a-Be0.6Tb0.4O1.2/GaN stack; ML-r2SCAN with hybrid band edges (remark: a learned potential made the glass; this method failed a lab check; 4f levels left out); electron injection barrier: 2.0 eV
a-Nb0.9Zr0.1O2.45/GaAs stack; ML-r2SCAN with hybrid band edges (remark: a learned potential made the glass; this method failed a lab check); electron injection barrier: 0.6 eV
a-Zr0.8Y0.2O1.9/Si stack; ML-r2SCAN with hybrid band edges (remark: a learned potential made the glass; this method failed a lab check); electron injection barrier: 1.3 eV
a-Al0.7Si0.3O0.37N0.86/InAs stack; ML-r2SCAN with hybrid band edges (remark: a learned potential made the glass; this method failed a lab check); electron injection barrier: 3.1 eV
a-Pr0.8Ta0.2O1.7/InSb stack; ML-r2SCAN with hybrid band edges (remark: a learned potential made the glass; this method failed a lab check; 4f levels left out); electron injection barrier: 3.2 eV
a-Ba0.5Zr0.5O1.29N0.14/4H-SiC stack; ML-r2SCAN with hybrid band edges (remark: a learned potential made the glass; this method failed a lab check); electron injection barrier: 0.3 eV
a-La0.6Ga0.4O1.5/4H-SiC stack; ML-r2SCAN with hybrid band edges (remark: a learned potential made the glass; this method failed a lab check); electron injection barrier: 0.1 eV
a-Sc0.7Al0.3O1.5/GaN stack; ML-r2SCAN with hybrid band edges (remark: a learned potential made the glass; this method failed a lab check); electron injection barrier: 2.0 eV
amorphous Ti0.9Be0.1O1.9 on GaN; ML-r2SCAN with hybrid band edges (remark: a learned potential made the glass; this method failed a lab check); electron injection barrier: 0.6 eV
a-Ta0.6Sn0.4O1.63N0.18/Ge stack; ML-r2SCAN with hybrid band edges (remark: a learned potential made the glass; this method failed a lab check); electron injection barrier: 1.4 eV
amorphous Nb0.7Ta0.3O2.5 on GaN; ML-r2SCAN with hybrid band edges (remark: a learned potential made the glass; this method failed a lab check); electron injection barrier: 0.8 eV
amorphous Si0.9Er0.1O1.95 on GaN; ML-r2SCAN with hybrid band edges (remark: a learned potential made the glass; this method failed a lab check; 4f levels left out); electron injection barrier: 3.8 eV
amorphous La0.9Pr0.1O1.5 on Ge; ML-r2SCAN with hybrid band edges (remark: a learned potential made the glass; this method failed a lab check; 4f levels left out); electron injection barrier: 2.7 eV
a-LaPO4/Ge stack; ML-r2SCAN with hybrid band edges (remark: a learned potential made the glass; this method failed a lab check); electron injection barrier: 4.0 eV
amorphous Ca0.7La0.3O1.15 on monolayer WSe2; ML-r2SCAN with hybrid band edges (remark: a learned potential made the glass; this method failed a lab check); electron injection barrier: 2.7 eV
a-V2O5/4H-SiC stack; ML-r2SCAN with hybrid band edges (remark: a learned potential made the glass; this method failed a lab check); electron injection barrier: -0.1 eV